Calculated results with some random noise added

Crystal & System & Method & Remark & Complex binding energy, Si_Hf(-2) + W_Hf(-1) + e⁻ → Si_Hf–W_Hf(-4) [eV] \\
\hline
monoclinic HfO2 & Si on Hf's site next to W on Hf's site & approximate HSE06 & some electrons of Si_Hf(-2) may be the host's own & -0.36 \\